Estimated by a model fitted to DFT

ML-HSE06 run on polar orthorhombic HfO2, Fe interstitial beside Na on the Hf site (remark: shallow levels aren't counted) finished: transition level for +3/+1 relative to the VBM = 0.7 eV
ML-estimated HSE06 run on 4H-SiC, Ag atom occupying a Si lattice site complexed with a vanadium atom occupying a Si lattice site (remark: shallow levels aren't counted) finished: (0/−) defect level above the top of the valence band = 1.14 eV